Estimates for ideal, clean interfaces

| Compound | Theory | Remark | W_sep [J m⁻²] |
|---|---|---|---|
| YbIn(110) [Pm-3m]/CeO2(110) [Fm-3m] interface | surrogate r2SCAN+rVV10 | this method failed a lab check: work of separation | 2.19 |
| Cu3Au(111)/B-terminated aluminium diboride-type VB2(0001) interface | surrogate r2SCAN+rVV10 | this method has passed no lab check, and failed one on pairs that react | 3.17 |
| TaN(10-11) [P-62m]/KLaO2(10-14) [R-3m] interface | surrogate r2SCAN+rVV10 | this method failed a lab check: work of separation | 1.2 |
| Mg(0001) [P63/mmc]/Bi2Ir2O7(111) [Fd-3m] interface | surrogate r2SCAN+rVV10 | - | 3.17 |
| Fe3Si(111) [Fm-3m]/Ru(0001) [P63/mmc] interface | surrogate r2SCAN+rVV10 | - | 4.42 |
| ZnSnAs2(110) [I-42d]/InSb(110) [F-43m] interface | surrogate r2SCAN+rVV10 | - | 0.71 |
| Pd4S(001) [P-421c]/V3Sn(110) [Pm-3n] interface | surrogate r2SCAN+rVV10 | - | 5.68 |
| TaN(10-10) [P-6m2]/LaInO3(100) [Pnma] interface | surrogate r2SCAN+rVV10 | this method failed a lab check: work of separation | 1.58 |